Note: every value here is a machine-learned estimate of the named method's result; none was calculated or measured. Some random noise has been added.

Q: What is the estimated r²SCAN+rVV10 relaxed film-substrate work of separation for Os(0001) on ε-TaN-type TaN(10$\bar{1}$1) with F at 1/3 monolayer coverage between them (remark: this method has passed no lab check, and failed one on pairs that react)? A: about 1.3 J m-2.
The binding energy (positive if they attract) (between neutral defects) for Br on O's site next to Mg on Al's site in rhombohedral LaAlO3 (R-3c), according to estimated HSE06, is 4.89 eV.
The incremental interstitial binding energy obtained with estimated HSE06 for the defect in diamond cubic Si (Fd-3m) made by adding the Sc_i defect to a vacancy with three Sn on neighbouring lattice sites (remark: all defects neutral) is 1.92 eV.
The entry for interstitial Ni next to interstitial W in rutile SnO2 (P42/mnm) records the estimated HSE06 pair binding energy (neutral pair from neutral constituents, energy released on pairing) as 0.54 eV.
If you need the bulk-to-interface transfer energy (dopant energy at the best interface site minus that in the semiconductor) for a single N atom replacing Si at the plane of contact between Rh$_2$Sb and Si(001) (remark: an idealized interface), estimated r²SCAN gives about -1.6 eV.
With exchange and correlation described by estimated r²SCAN, the interfacial work of separation (both surfaces relaxed, impurity retained by the one that binds it more strongly) for a film of Au(111) on SnO$_2$(101) with S at a dose of 5.5e14 cm^-2 at the interface (remark: not checked against measurements) is 0.29 J m-2.
The predicted interstitial trapping energy (energy before capture minus energy after, neutral charge states throughout) for the defect in diamond cubic Si (Fd-3m) made by adding one Mo atom in an interstitial position to the vacancy-centred SeV cluster, using estimated HSE06, is 3.1 eV.
Density functional theory with estimated r²SCAN puts the best-site segregation energy (interface minus semiconductor interior) for the CuSe$_2$/Ge(111) interface with the B_Ge substitutional defect (remark: an idealized interface) at -0.5 eV.
The estimated HSE06 value of the binding energy (isolated defects minus complex) for neutral pair from neutral constituents for Fe on Si's site next to Pt on Si's site in diamond cubic Si (Fd-3m) is 0.65 eV.
Method: estimated r²SCAN+rVV10; property: relaxed work of separation (cost per unit area of detaching the film, with the impurity on the more favourable face); structure: the Sc(0001)-on-bixbyite-type In$_2$O$_3$(110) interface carrying 1.13 ML of B (remark: this method failed a lab check: a work of adhesion's change between two substrates); value: 4.7 J m-2.
For the Ta(110)/MoSi-terminated Mo$_3$Si(001) stack with N at 1.00 monolayer coverage between the layers (remark: this method has passed no lab check, and failed one on pairs that react), the work of adhesion (energy per area to part the interface into relaxed surfaces, leaving the impurity where the energy is lower) at the estimated r²SCAN+rVV10 level of theory is 2.33 J m-2.
[estimated r²SCAN] The work of separation (relaxed separated slabs minus the joined interface, per unit area, with the impurity on its preferred side) for Sb(0001) deposited over 1.3e15 atoms/cm² of F on corundum-type Al$_2$O$_3$(0001) (remark: not checked against measurements) is about 1.0 J m-2.
With estimated r²SCAN+rVV10, the relaxed adhesion energy (work per area to split the interface, minimized over which surface keeps the impurity) for an overlayer of Re(0001) on Ta-terminated Ta$_2$B(001) with 0.13 ML of B at the buried interface (remark: this method has passed no lab check, and failed one on pairs that react) is 5.7 J m-2.
